Estimates for ideal, clean interfaces

{"formula": "Fm-3m Pb(100) on Pm-3m Pd3Sn(110)", "xc": "estimated r²SCAN+rVV10", "work of separation [J/m²]": 2.4}
{"formula": "P63/mcm Nb5N6(0001) on P63/mmc Na3Sb(10-10)", "xc": "estimated r²SCAN+rVV10", "remark": "this method failed a lab check: work of separation", "work of separation [J/m²]": 1.92}